The (10-10) surface of Pb2P3O9 (space group P63/m) (from the bulk band edges) was studied in ML-DFT (r2SCAN), where its electron affinity equals 3.4 eV.
Within ML-hybrid DFT (HSE06), the (001) surface plane of Ca6MoO8 (calcium molybdenum oxide) (space group I4/mmm, no. 139) (from the bulk band edges) is found to have an electron affinity of 1.2 eV.
Within ML-hybrid DFT (HSE06), the (21-34) surface of Eu6TeO12 (space group R-3) (from the bulk band edges) is found to have an electron affinity of 3.7 eV.
beryllium silicate(031) surface (space group Pnnm, no. 58) (from the bulk band edges) was studied in ML-hybrid DFT (HSE06), where its electron affinity equals 0.9 eV.